Output of a DFT surrogate for materials that may not exist:

crystal, space group, case, functional, remark, result
a-SiO2/a-HfO2 (oxide layer: 75% Li + 25% Ce), -, -, ML-DFT (r2SCAN), a learned potential made the glass; this method failed a lab check; the HfO2 is largely crystalline, Vth change -0.840 V
RaWO4, Pnnm, C on O's site, ML-r2SCAN with HSE06 band edges, further charges may be stable, (0/+1) level relative to the valence band maximum 3.11 eV
(111) ZrMo3N surface, P4/mmm, -, ML-RPBE, -, RPBE-calculated hydrogen adsorption energy ΔE_H* -0.87 eV
In0.4375Al0.3125Ga0.25Sb/In0.125Ga0.875As0.125Sb0.875 on In0.9625Ga0.0375P(001), -, -, ML-HSE06 + spin-orbit coupling, this method failed a lab check, valence band offset (In0.4375Al0.3125Ga0.25Sb relative to In0.125Ga0.875As0.125Sb0.875) 0.06 eV
YZn12 in contact with ZnO(0001), -, -, ML-DFT (r2SCAN), -, interfacial energy -0.19 J m⁻²
In0.25Ga0.75As0.1875Sb0.8125/In0.9375Al0.0625As0.6875P0.3125 grown on InP(110), -, -, ML-HSE06 + spin-orbit coupling, this method failed a lab check, conduction band offset (In0.9375Al0.0625As0.6875P0.3125 relative to In0.25Ga0.75As0.1875Sb0.8125) -0.43 eV
orthorhombic CaTiO3(010)/orthorhombic Cu2CdGeS4(010) interface, -, -, ML-r2SCAN+rVV10 with HSE06 band edges, -, valence band offset (CaTiO3 relative to Cu2CdGeS4) -1.48 eV
a-SiO2/a-HfO2 (oxide layer: 75% Ge + 25% Tc), -, -, ML-DFT (r2SCAN), a learned potential made the glass; this method failed a lab check; the HfO2 is largely crystalline, Vth change -0.177 V
SrCdP4O12, Cc, -, "ML-r2SCAN, without spin-orbit coupling, averaged at 300 K, over all directions", -, average hole effective mass 13.3 m0
ZnTiTe2, P-3m1, -, ML-DFT (r2SCAN), -, formation energy per atom -0.54 eV atom⁻¹
CsSO2F, P21/m, -, ML-DFT (r2SCAN), -, ε(0) 5.50
CsBeP, Pnma, temperature: 300, ML-r2SCAN+rVV10, -, "isotopically pure average lattice thermal conductivity at room temperature (r2SCAN, BTE) 2.48 W/mK"
CaCu2Ga, R-3m, -, ML-DFT (r2SCAN), -, predicted E_gap 0.00 eV
(100) Ga4Al3Si surface, P21, -, an ML model of the study of adsorption in HSE06+D4 (starting from r2SCAN+rVV10's structures), -, adsorption energy E_ads of CO calculated using HSE06 with the D4 dispersion correction -0.47 eV
Li2BeCl4, P-3c1, -, ML-hybrid DFT (HSE06), -, predicted E_gap 7.61 eV
I4/mcm BaTe2(101) on P21/c ZrO2(11-1), -, -, ML-r2SCAN+rVV10 with HSE06 band edges, -, valence band offset (BaTe2 relative to ZrO2) 3.20 eV
CuCdRhS3, R3m, -, ML-DFT (r2SCAN), -, bulk modulus B 96 GPa
RhSi in contact with InAlAs2(001), -, -, ML-r2SCAN with HSE06 band edges, this method failed a lab check, n-SBH 0.61 eV
RbSbSe2, P21/c, "(010) surface, from the bulk band edges", ML-hybrid DFT (HSE06), -, VBM depth below vacuum 4.76 eV
Rb2LiTiBr6, C2/m, -, ML-r2SCAN+U+rVV10, -, hole effective mass 7.0 m0
In0.75Ga0.25As0.75Sb0.25/InAs grown on GaAs(001), -, -, ML-HSE06 + spin-orbit coupling, this method failed a lab check, conduction band offset (InAs relative to In0.75Ga0.25As0.75Sb0.25) -0.16 eV
trigonal BaZnO2(10-10)/cubic Ge(111) interface, -, -, ML-r2SCAN+rVV10 with HSE06 band edges, -, valence band offset (BaZnO2 relative to Ge) -2.64 eV
CuTiTeO5, C2/m, -, ML-hybrid DFT (HSE06), -, predicted E_gap 2.91 eV
crystalline Sr on amorphous Al2O3 with 4.5 O/nm² between them, -, -, ML-DFT (r2SCAN), a learned potential made the glass; this method failed a lab check, effective metal work function 3.13 eV
Mn(PS4)As, P-1, at 300 K, ML-r2SCAN+U, -, phonon thermal conductivity of the isotopically pure crystal 3.2 W/mK
Hf5MoAl2, R-3m, -, ML-DFT (r2SCAN), -, predicted E_gap 0.00 eV
(011) KCa2Sc2NbO8 surface, C2, from the bulk band edges, ML-DFT (r2SCAN), -, VBM depth below vacuum 5.01 eV
amorphous Fe59Nb24Si17, -, -, ML-DFT (r2SCAN), a learned potential made the glass; the modulus is about 15% above a fully relaxed glass's, Young modulus 154 GPa
Y3Al2Sb5, I-4m2, -, ML-r2SCAN+rVV10, -, formation energy per atom -0.78 eV atom⁻¹
Cu2Ni10Ir3O15, R3m, -, ML-DFT (r2SCAN), -, formation energy per atom -0.92 eV atom⁻¹
CaNi2Sb2, P4/nmm, -, ML-DFT (r2SCAN), -, plasma frequency ωp 4.20 eV
a-Si0.62Mg0.26La0.12Ox, -, -, ML-DFT (r2SCAN), a learned potential made the glass, energy of formation per atom -3.03 eV atom⁻¹